{"formula": "Mg2ZnSe2S", "sg": "Cmc21", "case": "for T = 300 K", "xc": "ML-r2SCAN+rVV10", "κ_lat without phonon-isotope scattering [W/(m K)]": 11}
{"formula": "ordered ZnSe0.5S0.5", "sg": "I-42d", "xc": "ML-r2SCAN meta-GGA", "isotope-pure κ_ph at room temperature, averaged over directions (BTE, r2SCAN) [W/(m K)]": 19}
{"formula": "Be3SeO2", "sg": "Cc", "xc": "ML-r2SCAN meta-GGA", "isotope-pure κ_ph at room temperature, averaged over directions (BTE, r2SCAN) [W/(m K)]": 55}
{"formula": "ordered Cs1.5Na0.5Sb", "sg": "C2/c", "case": "for T = 300 K", "xc": "ML-r2SCAN+rVV10", "κ_lat without phonon-isotope scattering [W/(m K)]": 0.4}
{"formula": "magnesium thioaluminate", "sg": "I-4", "xc": "ML-r2SCAN meta-GGA", "isotope-pure κ_ph at room temperature, averaged over directions (BTE, r2SCAN) [W/(m K)]": 12}
{"formula": "Ba3MoN4", "sg": "C2/c", "xc": "ML-r2SCAN meta-GGA", "isotope-pure κ_ph at room temperature, averaged over directions (BTE, r2SCAN) [W/(m K)]": 1.1}
{"formula": "HSbB", "sg": "C2/c", "case": "temperature: 300", "xc": "ML-r2SCAN+rVV10", "isotope-pure κ_ph at room temperature, averaged over directions (BTE, r2SCAN) [W/(m K)]": 16}
{"formula": "Sr2YScO5", "sg": "Cmc21", "case": "for T = 300 K", "xc": "ML-r2SCAN meta-GGA", "κ_lat without phonon-isotope scattering [W/(m K)]": 4}